# Approximate values from a learned model for materials that may not exist (not simulated directly)

With ML-r2SCAN, we obtain for a-Al2O3 covered by crystalline Ni3Ti (remark: a learned potential made the glass) an unrelaxed work of separation of 3.0 J m-2.

With ML-r2SCAN, we obtain for a-HfSiO4 covered by crystalline Y3Cd, with 7 O/nm² at the interface (remark: a learned potential made the glass) an unrelaxed work of separation of 2.8 J m-2.